# ML estimates for materials that may not exist

Ba4Cu3O7 [P42/mmc], neutral Cu vacancy, Cu-rich by ML-r2SCAN+U => defect formation enthalpy ΔH_f 1.79 eV
LaRu3Co [Pm-3m] by ML-r2SCAN => predicted E_gap 0.00 eV